Values estimated by a neural network for known or invented materials

Calculations on InAs(110)/Al₄C₃(0001) with ML-r²SCAN+rVV10 (remark: this method failed a lab check) yield an interfacial work of separation of 0.44 J/m^2.
Calculations on Mo₃Ga(100)/CoSi₂(110), lattice match 4 with ML-r²SCAN+rVV10 (remark: this method failed a lab check) yield an interfacial work of separation of 4.08 J/m^2.
Calculations on P4/nmm BaHCl(101) on P3121 GeO2(01-11), fit 4 with ML-r²SCAN+rVV10 (remark: this method failed a lab check) yield an interfacial work of separation of 1.25 J/m^2.
Calculations on LaOCl(001)/Zr₃N₄(101) with ML-r²SCAN+rVV10 (remark: this method failed a lab check) yield an interfacial work of separation of 0.65 J/m^2.